Values estimated by a neural network for possibly hypothetical materials

Task: estimate the ML-DFT-r2SCAN result for Pd₅VZn₂ [I4/mmm].
Answer: solar absorptance at zero transmittance 35.6 %

Q: What does ML-DFT-r2SCAN give for Fe5Zn [P4/mmm]?
A: The solar absorptance at zero transmittance is 36.5 %.

Task: estimate the ML-DFT-r2SCAN result for ThCo₂B₆ [Immm].
Answer: solar absorptance at zero transmittance 47.9 %

Task: estimate the ML-DFT-r2SCAN result for Pd₃RuO₈ [R-3m].
Answer: solar absorptance at zero transmittance 68.9 %

Q: What does ML-DFT-r2SCAN give for Mg₃Co₆Ge₉Pd₄Pt₈ [C222]?
A: The solar absorptance at zero transmittance is 43.6 %.

Q: What does ML-DFT-r2SCAN give for WNiPt₂ [I4/mmm]?
A: The solar absorptance at zero transmittance is 39.7 %.

Q: What does ML-DFT-r2SCAN give for Ba₆Y₉HfGe₇ [P-3m1]?
A: The solar absorptance at zero transmittance is 54.5 %.

Q: What does ML-DFT-r2SCAN give for NiIr₂Pt [Pmm2]?
A: The solar absorptance at zero transmittance is 21.9 %.

Q: What does ML-r2SCAN+rVV10 give for SrCaAgTe₃ [Cmcm]?
A: The solar absorptance at zero transmittance is 70.9 %.

Q: What does ML-DFT-r2SCAN give for PtCa₂Ag₂ [Cmc2₁]?
A: The solar absorptance at zero transmittance is 39.2 %.

Task: estimate the ML-DFT-r2SCAN result for Sc₄Zn₈Ir₉Pd₈ [Pca2₁].
Answer: solar absorptance at zero transmittance 38.6 %

Q: What does ML-DFT-r2SCAN give for Zr₂MnNb₃ [P6₃/mmc]?
A: The solar absorptance at zero transmittance is 35.4 %.